Values estimated by a neural network for known or invented materials (not simulated directly).

formula; symmetry; system; theory; result
NbMn₂Ir₄Te₄; Immm; -; ML-r²SCAN; formation enthalpy -0.3 eV atom⁻¹
Pt(001) on TiO2(101) (anatase structure); -; -; ML-r2SCAN+rVV10 with HSE06 band edges; barrier height ΦBn 0.5 eV
Ho3Al2Ge3F27; P-1; neutral Ge vacancy, Ge-rich; ML-r²SCAN; formation enthalpy 14.2 eV
(001)-oriented BaMg₂PdGa surface; P4/mmm; -; ML-RPBE; energy of hydrogen adsorption with the revised Perdew–Burke–Ernzerhof (RPBE) functional -0.3 eV